Surrogate-model predictions

ML-hybrid DFT (HSE06) gives the Be–Ca complex (Be_{Sn}–Ca_{Sn}) in rutile SnO2 an association energy for neutral defects (positive means attraction) of 1.95 eV.
ML-hybrid DFT (HSE06) predicts that Mn migration by the interstitial mechanism in SiC in P63mc (4H, charge +1) has a migration barrier of 3.35 eV.
ML-estimated hybrid DFT (HSE06) predicts that the As–Ge complex (As_{O}–Ge_{In}) in monoclinic InGaZnO4 in P2/m, No. 10 (ordered alloy structure) has an association energy for neutral defects (positive means attraction) of 1.68 eV.
ML-estimated hybrid DFT (HSE06) predicts that the Ag–Zr complex (Ag_{Y}–Zr_{Y}) in cubic Y2O3 in Ia-3, No. 206 (remark: shallow levels aren't counted) has a (1+/2+) charge transition level above the VBM of 0.31 eV.
estimated DFT (r2SCAN) predicts that P-vacancy-assisted migration of P-site Te in zincblende GaP (-2 charge state) has a migration barrier of 3.31 eV.
ML-estimated DFT (r2SCAN) gives Ni migration by the interstitial mechanism in BAs in F-43m (zinc-blende, charge +2) a migration barrier of 1.82 eV.
ML-predicted hybrid DFT (HSE06) predicts that F on O's site next to Fe on Al's site in α-Al2O3 in R-3c has an association energy for (F_{O}–Fe_{Al}) (q = -1) from F_{O} (q = +1) + Fe_{Al} (q = -2) (positive means attraction) of 1.58 eV.
surrogate hybrid DFT (HSE06) predicts that the In–Nb complex (In_{Cd}–Nb_{Cd}) in zincblende CdTe has an association energy for (In_{Cd}–Nb_{Cd}) (q = +2) from In_{Cd} (q = +1) + Nb_{Cd} (q = +1) (positive means attraction) of -0.18 eV.
surrogate hybrid DFT (HSE06) gives interstitial As (As_{i}) diffusion in zincblende ZnTe (-1 charge state) a migration barrier of 0.63 eV.
ML-predicted hybrid DFT (HSE06) predicts that Si on O's site next to W on Zr's site in monoclinic ZrO2 in P21/c has an association energy for (Si_{O}–W_{Zr}) (q = +8) from Si_{O} (q = +6) + W_{Zr} (q = +2) (positive means attraction) of -1.67 eV.
surrogate DFT (r2SCAN) gives C migration by the interstitial mechanism in HfO2 in Pca21 (polar orthorhombic, charge 0) a migration barrier of 1.33 eV.
estimated hybrid DFT (HSE06) predicts that interstitial Na neighboring interstitial vanadium in A-La2O3 (remark: shallow levels aren't counted) has a (3+/4+) charge transition level above the VBM of 2.69 eV.
ML-hybrid DFT (HSE06) predicts that As on N's site next to interstitial vanadium (V, which isn't a vacancy) in h-BN in P63/mmc (remark: shallow levels aren't counted) has a (1−/0) charge transition level above the VBM of 4.95 eV.
ML-predicted hybrid DFT (HSE06) predicts that Ga on Cu's site next to interstitial Co in Cu2O in Pn-3m (remark: shallow levels aren't counted) has a (1+/2+) charge transition level above the VBM of 0.53 eV.
ML-estimated hybrid DFT (HSE06) predicts that interstitial I (I_{i}) diffusion in wurtzite ZnO (-1 charge state) has a migration barrier of 0.91 eV.
ML-estimated DFT (r2SCAN) gives interstitial Mo (Mo_{i}) diffusion in α-quartz GeO2 (+3 charge state) a migration barrier of 1.2 eV.
ML-hybrid DFT (HSE06) predicts that the Ca–Sb complex (Ca_{Si}–Sb_{Si}) in low quartz (SiO2) has an association energy for (Ca_{Si}–Sb_{Si}) (q = -3) from Ca_{Si} (q = -2) + Sb_{Si} (q = -1) (positive means attraction) of -1 eV.
surrogate hybrid DFT (HSE06) gives the Ca–Zn complex (Ca_{Sc}–Zn_{Sc}) in cubic Sc2O3 an association energy for (Ca_{Sc}–Zn_{Sc}) (q = -1) from Ca_{Sc} (q = -1) + Zn_{Sc} (q = 0) (positive means attraction) of 0.3 eV.
ML-predicted hybrid DFT (HSE06) gives interstitial Br (Br_{i}) diffusion in fluorite-type CaF2 (-1 charge state) a migration barrier of 0.72 eV.
ML-predicted DFT (r2SCAN) predicts that C-vacancy-assisted migration of C-site Be in rocksalt TiC has a migration barrier of 4.18 eV.
surrogate hybrid DFT (HSE06) predicts that the Ag–B complex (Ag_{Si}–B_{Si}) in c-Si (remark: shallow levels aren't counted) has a (1−/0) charge transition level above the VBM of 0.54 eV.
surrogate hybrid DFT (HSE06) gives Bi on C's site next to interstitial Be in C in Fd-3m an association energy for (Bi_{C}–Be_{i}) (q = +1) from Bi_{C} (q = +1) + Be_{i} (q = 0) (positive means attraction) of 0.99 eV.
ML-predicted hybrid DFT (HSE06) predicts that Li on In's site next to Mg on In's site in bixbyite In2O3 in Ia-3 has an association energy for (Li_{In}–Mg_{In}) (q = +1) from Li_{In} (q = +1) + Mg_{In} (q = 0) (positive means attraction) of 1.16 eV.
ML-predicted hybrid DFT (HSE06) predicts that interstitial O (O_{i}) diffusion in bulk 2H-MoS2 (neutral) has a migration barrier of 1.51 eV.
surrogate hybrid DFT (HSE06) predicts that the Ca–Si complex (Ca_{Ga}–Si_{Ga}) in beta-Ga2O3 has an association energy for (Ca_{Ga}–Si_{Ga}) (q = +1) from Ca_{Ga} (q = 0) + Si_{Ga} (q = +1) (positive means attraction) of 0.33 eV.
ML-predicted hybrid DFT (HSE06) gives the F–Sc complex (F_{P}–Sc_{In}) in ZB InP (remark: shallow levels aren't counted) a (1+/2+) charge transition level above the VBM of 0.89 eV.
surrogate hybrid DFT (HSE06) gives interstitial Na next to interstitial O in wurtzite GaN in P63mc (remark: shallow levels aren't counted) a (1−/1+) charge transition level above the VBM of 2.17 eV.
ML-hybrid DFT (HSE06) predicts that the La–Mg complex (La_{Al}–Mg_{Al}) in wurtzite AlN has an association energy for (La_{Al}–Mg_{Al}) (q = +1) from La_{Al} (q = +1) + Mg_{Al} (q = 0) (positive means attraction) of 0.52 eV.
ML-estimated hybrid DFT (HSE06) gives the K–Ti complex (K_{Si}–Ti_{Si}) in sinoite (Si2N2O) an association energy for EF at the CBM (positive means attraction) of -1.79 eV.
surrogate hybrid DFT (HSE06) predicts that Ga on Ce's site next to Ti on Ce's site in ceria (CeO2) in Fm-3m (remark: shallow levels aren't counted) has a (1−/0) charge transition level below the CBM of 2.61 eV.
estimated hybrid DFT (HSE06) gives the B–Fe complex (B_{Hf}–Fe_{Zr}) in monoclinic ordered Hf0.5Zr0.5O2 in Pc, No. 7 (ordered alloy structure) an association energy for neutral defects (positive means attraction) of 0.62 eV.
ML-DFT (r2SCAN) gives Mg migration by the vacancy mechanism in TaC in Fm-3m (rock-salt, on Ta's site, paired with a vacancy of Ta) a migration barrier of 4.75 eV.